Machine-learning estimates, not calculations

Calculations on the ZnAl2O4(001)/Nb(110) interface with ML-r2SCAN+rVV10 (remark: this method failed a lab check: a work of adhesion's change between two substrates) yield a work of separation of 1.61 J/m².

With ML-r2SCAN+rVV10, we obtain for rhombohedral NiS(11-20) on a fcc Pd(110) substrate a work of separation of 2.3 J/m².

Calculations on orthorhombic Ag3Sn(100) on a cubic ZrRh3(100) substrate with ML-r2SCAN+rVV10 yield a work of separation of 3.25 J/m².

Calculations on orthorhombic Ir3Si4(100) on a trigonal MgBe2N2(10-11) substrate with ML-r2SCAN+rVV10 (remark: this method failed a lab check: work of separation) yield a work of separation of 1.08 J/m².

With ML-r2SCAN+rVV10, we obtain for cubic Mo3Si(111) on a cubic HfRu(111) substrate a work of separation of 4.68 J/m².

Calculations on tetragonal W5Si3(100) on a CrB-type NiB(111) substrate with ML-r2SCAN+rVV10 yield a work of separation of 2.79 J/m².

With ML-r2SCAN+rVV10, we obtain for α-Mg3Sb2(0001) on an orthorhombic Sn2S3(001) substrate a work of separation of 0.67 J/m².

Calculations on hexagonal TaSi2(0001) on an orthorhombic As2O5(110) substrate with ML-r2SCAN+rVV10 (remark: this method failed a lab check: work of separation) yield a work of separation of 2.96 J/m².

Calculations on the Pt-terminated PtCoO2(0001)/Ir(001) interface with ML-r2SCAN+rVV10 (remark: this method has passed no lab check, and failed one on pairs that react) yield a work of separation of 5.92 J/m².

Calculations on cubic SrMnO3(100) on a rock-salt LiF(100) substrate with ML-r2SCAN+rVV10 yield a work of separation of 1.1 J/m².

With ML-r2SCAN+rVV10, we obtain for Cu3Au-type PaIr3(111) on a TaN(10-11) (P-6m2) substrate a work of separation of 4.59 J/m².

Calculations on tetragonal Bi2O2Te(101) on a M'-GdTaO4(010) substrate with ML-r2SCAN+rVV10 yield a work of separation of 0.43 J/m².

With ML-r2SCAN+rVV10, we obtain for antiperovskite Ti3InN(100) on a monoclinic Ag2SiS3(001) substrate (remark: this method failed a lab check: work of separation) a work of separation of 1.83 J/m².

Calculations on P-1 Mg2V2O7(001) on P63/mmc MoS2(0001) with ML-r2SCAN+rVV10 yield a work of separation of 0.3 J/m².

With ML-r2SCAN+rVV10, we obtain for cubic Ti2C(100) on a cubic InP(110) substrate (remark: this method failed a lab check: work of separation) a work of separation of 2.3 J/m².

Calculations on α-V2C(010) on a monoclinic TaSe3(001) substrate with ML-r2SCAN+rVV10 yield a work of separation of 2.19 J/m².